Predictions of a model fitted to DFT for known or invented materials:

compound	symmetry	theory	remark	top optical phonon [cm⁻¹]
Mg₁₄ZnNiO₁₆	Pmmm	ML-r2SCAN+U	without LO-TO splitting	625